Surrogate-model predictions

estimated r2SCAN+rVV10 gives an AlSb (111)A/SrCaSn (001) stack an interfacial work of separation of 1.1 J/m².